Machine-learning estimates, not calculations

wurtzite beryllium oxide, defect pair of Zn replacing Be and the Fe interstitial (Zn_Be–Fe_i) | ML-HSE | pairing energy for Zn_Be (q = -2) + Fe_i (q = 0) ⇌ (Zn_Be-Fe_i) (q = -2) (positive if bound): 1.35 eV
silicon (Si), defect pair of a substitutional Au impurity and a substitutional Zn impurity (Au_Si–Zn_Si) | ML-estimated HSE | pairing energy for Au_Si (q = 0) + Zn_Si (q = -1) ⇌ (Au_Si-Zn_Si) (q = -1) (positive if bound): 1.61 eV
HfZrO4 (Pc), Ga on Hf's site next to interstitial Li, an ordered alloy | ML-predicted HSE | pairing energy for Fermi level in the middle of the gap (positive if bound): 0.72 eV
ZrSiO4 (I41/amd), Be on Si's site next to Li on Si's site | ML-estimated HSE | pairing energy for Be_Si (q = -2) + Li_Si (q = -3) ⇌ (Be_Si-Li_Si) (q = -5) (positive if bound): -1.94 eV
4H-silicon carbide (P6_3mc, hexagonal), defect pair of the Be interstitial and the F interstitial (Be_i–F_i) | ML-estimated HSE | pairing energy for Be_i (q = 0) + F_i (q = -1) ⇌ (Be_i-F_i) (q = -1) (positive if bound): 0.61 eV
germanium (Ge), defect pair of a substitutional Sn impurity and the F interstitial (Sn_Ge–F_i) | estimated HSE | pairing energy for neutral pair from neutral constituents (positive if bound): -0.01 eV
rutile SnO2 (P42/mnm), interstitial Co next to interstitial K | ML-estimated HSE (remark: shallow levels aren't counted) | transition level (4+/3+) above Ev: 0.24 eV
orthorhombic disilicon dinitride oxide, Cr interstitial migration, q=+3 | surrogate r²SCAN | migration barrier: 0.72 eV
α-quartz silica (P3_221, trigonal), defect pair of As replacing O and the Cu interstitial (As_O–Cu_i) | surrogate HSE | pairing energy for As_O (q = +1) + Cu_i (q = +2) ⇌ (As_O-Cu_i) (q = +3) (positive if bound): -0.75 eV
cubic Y2O3 (Ia-3), Si on O's site next to Zn on Y's site | ML-estimated HSE | pairing energy for Si_O (q = -2) + Zn_Y (q = -1) ⇌ (Si_O-Zn_Y) (q = -3) (positive if bound): 0.81 eV
ordered crystalline IGZO, Pt interstitial migration, q=+4 | ML-r²SCAN | migration barrier: 1.92 eV
zinc-blende Si0.5Ge0.5, defect pair of Ga replacing Ge and the Cr interstitial (Ga_Ge–Cr_i), an ordered alloy | ML-HSE | pairing energy for neutral pair from neutral constituents (positive if bound): 1.38 eV
β-gallium oxide, defect pair of C replacing O and the Be interstitial (C_O–Be_i) | ML-HSE (remark: shallow levels aren't counted) | transition level (6+/2+) above Ev: 1.73 eV
alpha-alumina (R-3c, rhombohedral), defect pair of P replacing Al and P replacing Al (P_Al–P_Al) | ML-HSE (remark: shallow levels aren't counted) | transition level (2+/0) below Ec: 3.38 eV
CaF2 (Fm-3m), Cu on Ca's site next to interstitial F | ML-estimated HSE (remark: shallow levels aren't counted) | transition level (2-/4-) above Ev: 9.29 eV
zircon-type hafnium silicate, defect pair of Be replacing Si and Nb replacing Si (Be_Si–Nb_Si) | estimated HSE | pairing energy for neutral pair from neutral constituents (positive if bound): 3.94 eV
aluminum nitride (AlN), Pt interstitial migration, q=+2 | ML-estimated HSE | migration barrier: 1.74 eV
CuAu-I ordered InGaAs2 (P-4m2), P on In's site next to W on In's site, an ordered alloy | estimated HSE (remark: shallow levels aren't counted) | double donor level (2+/1+) above Ev: 0.37 eV
ZrO2 (P21/c), Sr migration by the interstitial mechanism, monoclinic, charge +2 | ML-estimated HSE | migration barrier: 2.22 eV
molybdenite (molybdenum disulfide) (P6_3/mmc, hexagonal), defect pair of Mg replacing Mo and P replacing S (Mg_Mo–P_S) | surrogate HSE (remark: shallow levels aren't counted) | acceptor ionization energy (0/1-): 0.23 eV
magnesium oxide (MgO), defect pair of Al replacing Mg and Zr replacing Mg (Al_Mg–Zr_Mg) | ML-estimated HSE | pairing energy for neutral pair from neutral constituents (positive if bound): 0.38 eV
gallium phosphide (GaP), defect pair of F replacing P and Si replacing Ga (F_P–Si_Ga) | ML-HSE (remark: shallow levels aren't counted) | triple donor level (3+/2+) above Ev: 0.48 eV
aluminum arsenide (AlAs), As-vacancy-assisted migration of As-site Cl, q=-1 | ML-estimated r²SCAN | migration barrier: 2.78 eV
zinc selenide (ZnSe), S interstitial migration, q=-2 | surrogate r²SCAN | migration barrier: 1.16 eV
ZnS (F-43m), Y migration by the interstitial mechanism, zinc-blende, charge +3 | ML-estimated HSE | migration barrier: 1.33 eV
gallium arsenide (GaAs), defect pair of Cl replacing As and Te replacing As (Cl_As–Te_As) | ML-predicted HSE (remark: shallow levels aren't counted) | transition level (3+/1+) above Ev: 0.62 eV
polar orthorhombic hafnium oxide, O-vacancy-assisted migration of O-site Te, q=+2 | estimated r²SCAN | migration barrier: 2.31 eV
gallium nitride (GaN), defect pair of Ga on the N site and the vanadium interstitial | ML-predicted HSE | pairing energy for Ga_N (q = +2) + vanadium_i (q = +3) ⇌ (Ga_N-vanadium_i) (q = +5) (positive if bound): -1.02 eV
cubic scandium oxide, defect pair of Lu replacing Sc and the Ni interstitial (Lu_Sc–Ni_i) | ML-predicted HSE | pairing energy for Lu_Sc (q = 0) + Ni_i (q = +2) ⇌ (Lu_Sc-Ni_i) (q = +2) (positive if bound): 0.03 eV
rutile titanium dioxide, defect pair of the Cr interstitial and the vanadium interstitial | ML-HSE | pairing energy for Cr_i (q = +2) + vanadium_i (q = +2) ⇌ (Cr_i-vanadium_i) (q = +4) (positive if bound): 0.17 eV
platinum (Pt), Pt-vacancy-assisted migration of Pt-site Ga | ML-r²SCAN | migration barrier: 1.19 eV
beta-silicon nitride (P6_3/m, hexagonal), defect pair of a missing Si atom and the vanadium interstitial | ML-predicted HSE | pairing energy for v_Si (q = -2) + vanadium_i (q = +2) ⇌ (v_Si-vanadium_i) (q = 0) (positive if bound): 5.52 eV